Estimated by a model fitted to DFT

Task: estimate the ML-r2SCAN+rVV10 result for a Ti4O5(001)/NbAs(001) junction.
Answer: interface separation energy 3.15 J m-2

Task: estimate the ML-r2SCAN+rVV10 result for a Ta(100)/Ni3Sn4(20-1) junction.
Answer: interface separation energy 3.56 J m-2

Task: estimate the ML-r2SCAN+rVV10 result for an Ag(100)/SrBiO3(010) junction (remark: this method failed a lab check: work of separation).
Answer: interface separation energy 1.4 J m-2

Task: estimate the ML-r2SCAN+rVV10 result for La(111) in contact with SrO(001) (rock salt type) (remark: this method failed a lab check: a work of adhesion's change between two substrates).
Answer: work of interfacial separation per unit area 0.97 J m-2

Q: What does ML-r2SCAN+rVV10 give for Zn(0001) in contact with LiAlO2(100) (γ-LiAlO2 type) (remark: this method failed a lab check: a work of adhesion's change between two substrates)?
A: The work of interfacial separation per unit area is 0.42 J m-2.

Task: estimate the ML-r2SCAN+rVV10 result for a ferroelectric orthorhombic HfO2(210)/Ga4GeO8(001) junction.
Answer: interface separation energy 1.54 J m-2

Task: estimate the ML-r2SCAN+rVV10 result for an YNi2(111)/Bi2Te3(0001) junction (remark: this method failed a lab check: work of separation).
Answer: interface separation energy 1.86 J m-2

Q: What does ML-r2SCAN+rVV10 give for a NbC(100)/CaCd2As2(0001) junction (remark: this method failed a lab check: work of separation)?
A: The interface separation energy is 0.9 J m-2.

Task: estimate the ML-r2SCAN+rVV10 result for a NdCd(110)/TiN(100) junction.
Answer: interface separation energy 1.51 J m-2

Q: What does ML-r2SCAN+rVV10 give for a SrTl(100)/Cr2AlC(0001) junction?
A: The interface separation energy is 2.65 J m-2.

Task: estimate the ML-r2SCAN+rVV10 result for a TiB(101)/K(110) junction.
Answer: interface separation energy 1.13 J m-2

Task: estimate the ML-r2SCAN+rVV10 result for Pca21 HfO2(210) on R-3 ZnSnF6(01-12).
Answer: interface separation energy 1.21 J m-2

Q: What does ML-r2SCAN+rVV10 give for P63mc AlN(11-20) on Pmc21 ScAlN2(010) [wurtzite (10-10)]?
A: The interface separation energy is 1.75 J m-2.

Q: What does ML-r2SCAN+rVV10 give for Ni(001) in contact with CaO(001) (rock salt type) (remark: this method failed a lab check: a work of adhesion's change between two substrates)?
A: The work of interfacial separation per unit area is 1.25 J m-2.

Q: What does ML-r2SCAN+rVV10 give for a SrRuO3(010)/K2O(111) junction (remark: this method failed a lab check: work of separation)?
A: The interface separation energy is 1.61 J m-2.

Q: What does ML-r2SCAN+rVV10 give for a MoSi2(110)/HfMo2(100) junction?
A: The interface separation energy is 4.28 J m-2.

Q: What does ML-r2SCAN+rVV10 give for P63/mmc Co(0001) on P4/mmm TiAl(101)?
A: The interface separation energy is 4.41 J m-2.

Task: estimate the ML-r2SCAN+rVV10 result for a PdHg(111)/CuGaS2(101) junction (remark: this method failed a lab check: work of separation).
Answer: interface separation energy 1.16 J m-2

Task: estimate the ML-r2SCAN+rVV10 result for a HfH2(112)/V6Si5(010) junction.
Answer: interface separation energy 3.11 J m-2

Q: What does ML-r2SCAN+rVV10 give for a CdTe(110)/TiS3(10-1) junction?
A: The interface separation energy is 0.32 J m-2.

Task: estimate the ML-r2SCAN+rVV10 result for a Rb2TeCl6(110)/GaSb(110) junction.
Answer: interface separation energy 0.6 J m-2

Task: estimate the ML-r2SCAN+rVV10 result for a LaPt2(110)/Nb3Sn(110) junction.
Answer: interface separation energy 3.67 J m-2

Q: What does ML-r2SCAN+rVV10 give for an YCu5(10-10)/LaCu2(10-11) junction?
A: The interface separation energy is 2.39 J m-2.

Q: What does ML-r2SCAN+rVV10 give for a Cu3Al(001)/TiRe(110) junction?
A: The interface separation energy is 4.05 J m-2.